# Properties predicted by machine learning for materials that may not exist (not calculations)

[ML-r2SCAN meta-GGA] Sc6Zr2Ge (Ima2), (010) surface: surface energy σ = 1.39 J/m^2